Machine-learning estimates, not calculations

Q: What does estimated r2SCAN+rVV10 give for P42/mnm TaO2(101) on Fm-3m Pd(110)?
A: The work of separation is 3.36 J/m².

Task: estimate the estimated r2SCAN+rVV10 result for the hexagonal Ti2AlC(0001)/trigonal ZrTe2(0001) interface.
Answer: work of separation 2.13 J/m²

Task: estimate the estimated r2SCAN+rVV10 result for the cubic AuZn(100)/orthorhombic SrNbO3(100) interface.
Answer: work of separation 1.93 J/m²

Task: estimate the estimated r2SCAN+rVV10 result for Fm-3m Rh2P(100) on Fm-3m TaC(100).
Answer: work of separation 3.76 J/m²

Task: estimate the estimated r2SCAN+rVV10 result for the cubic ZnSe(110)/monoclinic Gd3BiO3(100) interface.
Answer: work of separation 1.01 J/m²

Q: What does estimated r2SCAN+rVV10 give for Pnma Sb2S3(101) on F-43m SiGe(110)?
A: The work of separation is 1.08 J/m².

Task: estimate the estimated r2SCAN+rVV10 result for the hexagonal LaZn5(10-10)/cubic Li2S(110) interface (remark: this method failed a lab check: work of separation).
Answer: work of separation 1.25 J/m²

Task: estimate the estimated r2SCAN+rVV10 result for the Ce(001)/NbB(010) interface (remark: this method has passed no lab check, and failed one on pairs that react).
Answer: work of separation 3.52 J/m²

Task: estimate the estimated r2SCAN+rVV10 result for the cubic Co2MnSi(111)/tetragonal BaTe3(100) interface (remark: this method failed a lab check: work of separation).
Answer: work of separation 2.31 J/m²

Task: estimate the estimated r2SCAN+rVV10 result for the β-Ta2N(0001)/L12 NbRh3(111) interface.
Answer: work of separation 5.74 J/m²

Task: estimate the estimated r2SCAN+rVV10 result for the orthorhombic Ru2Si(001)/hexagonal Pt2B(0001) interface.
Answer: work of separation 3.65 J/m²

Task: estimate the estimated r2SCAN+rVV10 result for the cubic NbN(100)/β-WP2(021) interface.
Answer: work of separation 1.85 J/m²

Task: estimate the estimated r2SCAN+rVV10 result for the hexagonal La(0001)/trigonal BaMg2Bi2(0001) interface (remark: this method failed a lab check: work of separation).
Answer: work of separation 1.45 J/m²

Q: What does estimated r2SCAN+rVV10 give for the α-MoGe2(100)/orthorhombic InBr(110) interface (remark: this method failed a lab check: work of separation)?
A: The work of separation is 0.83 J/m².

Task: estimate the estimated r2SCAN+rVV10 result for I4/mcm Ta2Ni(110) on Fd-3m ZnGa2O4(100) (remark: this method failed a lab check: work of separation).
Answer: work of separation 4.1 J/m²

Q: What does estimated r2SCAN+rVV10 give for the hexagonal YCu5(0001)/cubic CuI(100) interface (remark: this method failed a lab check: work of separation)?
A: The work of separation is 1.08 J/m².